Properties predicted by machine learning:

1. Ga2Li2Se5 [No. 63], (111) surface plane: ML-r2SCAN+rVV10 ionization potential 5.50 eV
2. MgCaGeAs2 [No. 36]: ML-r2SCAN+rVV10 hole mass 0.53 m_e
3. monocalcium aluminate (CaAl2O4) [No. 11], Cl substitutional on O, in the growth environment that most promotes this defect: ML-r2SCAN with HSE06 band edges (remark: further charges may be stable) formation energy with Fermi level in mid gap 2.29 eV
4. NaNb4S8 [P63/mmc]: ML-r2SCAN, quasi-harmonic to first order mean linear thermal expansion at 300 K by r2SCAN 15.5 10⁻⁶/K
5. ZrB12 on ZnSe(001): ML-r2SCAN meta-GGA interface energy 1.49 J/m²
6. AgPaMgSrS5 [No. 2]: ML-r2SCAN+rVV10 mean electron effective mass 11.5 electron masses
7. non-crystalline W0.71Zr0.15Ti0.14O2.71: ML-r2SCAN meta-GGA (remark: a learned potential made the glass) static dielectric constant 12.6
8. cubic Cu(100)/tetragonal BaTe2(100): ML-r2SCAN+rVV10 (remark: this method failed a lab check) work of separation 1.41 J/m²
9. Ag3Th [No. 221]: ML-r2SCAN meta-GGA bulk modulus 94 GPa
10. monolayer h-BN on Cd(10-10): ML-r2SCAN+rVV10 unrelaxed work of separation 0.31 J/m²
11. Rb2ThSi3O9 [P63/m]: ML-r2SCAN meta-GGA formation energy -3.13 eV per atom
12. AlFe2B2 [No. 65], B diffusion via vacancies, path: the easiest: ML-r2SCAN on a learned potential's paths migration barrier 0.67 eV
13. MoCa3N4 [No. 12]: ML-HSE06 hybrid DFT electronic permittivity 4.88
14. SnGeS2 [No. 6], (110) surface plane: ML-r2SCAN+rVV10 surface energy 0.37 J/m²
15. Sn14Ga2Ta11C [No. 215], one tin and one tantalum atom with their lattice sites swapped, charge: 0: ML-r2SCAN meta-GGA energy to exchange two nearby atoms 2.12 eV
16. CoScY2C5 [No. 191]: ML-r2SCAN, quasi-harmonic to first order mean linear thermal expansion at 300 K by r2SCAN 7.7 10⁻⁶/K
17. In0.5625Al0.4375As0.8125P0.1875/Hg0.25Cd0.1875Mg0.5625S on InP(001): ML-HSE06 + spin-orbit coupling (remark: this method failed a lab check) electron barrier from the first layer into the second -0.24 eV
18. Ga2CuRh [No. 225], (100) surface plane: ML-r2SCAN+rVV10 surface energy 1.37 J/m²
19. In4SiSe11S [No. 9], one indium and one selenium atom with their lattice sites swapped, charge: 0: ML-r2SCAN+rVV10 energy to exchange two nearby atoms 2.60 eV
20. Pd2PbO2 [No. 139], (100) surface plane: ML-r2SCAN meta-GGA work function 4.51 eV
21. Hf8Y7C16 [No. 166]: ML-DFT (PBEsol) estimated band gap 0.00 eV
22. Zn2FeAlTi2P6O24 [No. 146]: ML-r2SCAN+U hole mass 5.4 m_e
23. Mo3VTi4 [No. 47]: ML-r2SCAN meta-GGA bulk modulus 155 GPa
24. Mo(110) on CaCO3(10−14) (calcite structure): ML-r2SCAN+rVV10 with HSE06 band edges electron barrier 3.02 eV